Machine-learning estimates, not calculations

I4/mcm Ni2B(101) with a P6/mmm HfB2(11-20) overlayer | ML-predicted r2SCAN+rVV10 | interface separation energy 4.5 J/m²
I4/mmm In(101) with a Cmcm Zr3AlN(010) overlayer | ML-predicted r2SCAN+rVV10 | interface separation energy 3 J/m²
P2_12_12_1 Ag2SiO3(011) with a Pnma YF3(010) overlayer | ML-predicted r2SCAN+rVV10 | interface separation energy 0.7 J/m²
C2/m TaSb2(20-1) on Fm-3m Mg2Ge(110) | ML-predicted r2SCAN+rVV10 (remark: this method failed a lab check: work of separation) | interface separation energy 1.2 J/m²